Surrogate-model predictions

1. Im-3m Nb(110) on Fm-3m NaF(100): ML-predicted r2SCAN+rVV10 (remark: this method failed a lab check: work of separation) work of separation 0.45 J/m²
2. La2Hf2O7(110) (Fd-3m) grown on K3AuO(110) (Pm-3m): ML-predicted r2SCAN+rVV10 work of separation 0.94 J/m²
3. I4/mmm Bi2O2Se(101) on P-3m1 MgBr2(0001): ML-predicted r2SCAN+rVV10 work of separation 0.25 J/m²
4. KNbO3(100) (Amm2) grown on ZrO2(001) (P42/nmc): ML-predicted r2SCAN+rVV10 work of separation 0.74 J/m²